Surrogate-model predictions

crystal & functional & remark & ideal work of separation [J m-2] \\
\hline
hexagonal Zr5Ge3 (10-10) deposited on MoSi2-type OsAl2 (001) & estimated r2SCAN+rVV10 & this method failed a lab check: work of separation & 3.53 \\
bcc Cr (110) deposited on chalcopyrite CuAlTe2 (110) & estimated r2SCAN+rVV10 & this method failed a lab check: work of separation & 2.02 \\